## triclinic C8H11Cl2OPtSe in No. 2
ML-hybrid DFT (HSE06) results
estimated band gap Eg: 3.2 eV

## KTi2Se3 in P63/mmc, (10-12) surface
ML-DFT (r2SCAN) results
E_surf: 0.4 J/m^2